{"compound": "monoclinic O6Ra3RbSb", "space_group": "#15", "method": "ML-r2SCAN meta-GGA", "remark": "without LO-TO splitting", "highest-frequency Γ mode without LO–TO splitting [1/cm]": 592}
{"compound": "PdPaF8", "space_group": "P21", "method": "ML-HSE06 hybrid DFT", "estimated band gap Eg [eV]": 2.74}
{"compound": "amorphous Ge51B49 oxide", "method": "ML-r2SCAN meta-GGA", "remark": "a learned potential made the glass", "static relative permittivity": 4.62}
{"compound": "Hf2Au contact on Si (110)", "method": "ML-r2SCAN meta-GGA", "areal energy density of the interface [J m-2]": 0.41}
{"compound": "Pt(111) on Si-ended RuSi(111) (caesium chloride structure)", "method": "ML-r2SCAN+rVV10", "remark": "this method failed a lab check", "work of separation W_sep [J m-2]": 3.79}
{"compound": "monoclinic F8MoRa2", "space_group": "#12", "method": "ML-HSE06 hybrid DFT", "estimated band gap Eg [eV]": 2.41}
{"compound": "tetragonal CoHfO8Ta2", "space_group": "#113", "method": "ML-HSE06 hybrid DFT", "remark": "without LO-TO splitting", "highest-frequency Γ mode without LO–TO splitting [1/cm]": 892}
{"compound": "I4/mmm Ba2SnO4 (001) with a Fm-3m NbN (100) overlayer", "method": "ML-r2SCAN+rVV10", "remark": "this method failed a lab check", "work of separation W_sep [J m-2]": 0.81}
{"compound": "I-42d ZnSiAs2 (101) with a P4/nmm ZrSiS (001) overlayer", "method": "ML-r2SCAN+rVV10", "remark": "this method failed a lab check", "work of separation W_sep [J m-2]": 0.32}
{"compound": "triclinic Cl7TeTl", "space_group": "#1", "method": "ML-r2SCAN+U+rVV10", "ΔHf [eV/atom]": -0.80}
{"compound": "Fd-3m LaMg2(110) on Fd-3m C(110)", "method": "ML-r2SCAN+rVV10 with HSE06 band edges", "remark": "this method failed a lab check", "n-type SBH [eV]": 4.18}
{"compound": "F-43m CdS (110) with an I4_1/amd ZrSiO4 (100) overlayer", "method": "ML-r2SCAN+rVV10", "remark": "this method failed a lab check", "work of separation W_sep [J m-2]": 0.77}
{"compound": "monolayer InSe on a HfN (100) electrode", "method": "ML-r2SCAN+rVV10 with HSE06 band edges", "remark": "this method failed a lab check", "n-type SBH [eV]": 0.43}
{"compound": "Fd-3m C (111) covered by Pm-3m TmAu (110)", "method": "ML-r2SCAN+rVV10 with HSE06 band edges", "remark": "this method failed a lab check; 4f levels left out", "n-type SBH [eV]": 4.32}
{"compound": "Sr2PaScBi4", "space_group": "P2/m", "system": "Sc vacancy", "method": "ML-r2SCAN with HSE06 band edges", "remark": "further charges may be stable", "trap level Et − Ev (+1/0) [eV]": 0.11}
{"compound": "C in Al at 800 K", "method": "ML-r2SCAN meta-GGA", "free energy of grain boundary segregation [eV]": -0.45}
{"compound": "triclinic F9K2MgPb2Rb", "space_group": "#1", "method": "ML-r2SCAN meta-GGA", "ion-clamped dielectric constant": 2.49}
{"compound": "tetragonal AuCaCu4InNi4", "space_group": "#123", "method": "ML-r2SCAN meta-GGA", "ΔHf [eV/atom]": -0.10}
{"compound": "orthorhombic AlBa2LaS5", "space_group": "#36", "system": "at a temperature of 300 K", "method": "ML-r2SCAN+rVV10", "lattice thermal conductivity κl in the absence of isotopic disorder [W m-1 K-1]": 2.12}
{"compound": "Mg0.0625Cd0.9375Te–Hg0.375Cd0.625S0.25Te0.75 heterointerface, (110) orientation, at the in-plane lattice constant of In0.75Al0.25Sb", "method": "ML-HSE06 + spin-orbit coupling", "remark": "this method failed a lab check", "valence band offset (Cd0.9375Mg0.0625Te relative to Hg0.375Cd0.625S0.25Te0.75) [eV]": -0.03}
{"compound": "triclinic AgH2PSe4", "space_group": "#1", "method": "ML-r2SCAN+rVV10", "static εr": 7.8}
{"compound": "tetragonal Pt9RhZn2", "space_group": "#123", "method": "ML-r2SCAN meta-GGA", "estimated band gap Eg [eV]": 0.00}
{"compound": "monoclinic Cd4P3Rb", "space_group": "#14", "method": "ML-r2SCAN meta-GGA", "modulus of elasticity in shear [GPa]": 22.0}
{"compound": "amorphous As41In7Se52", "method": "ML-r2SCAN with HSE06's shift", "remark": "a learned potential made the glass; this method failed a lab check", "estimated band gap energy by the Tauc method [eV]": 1.40}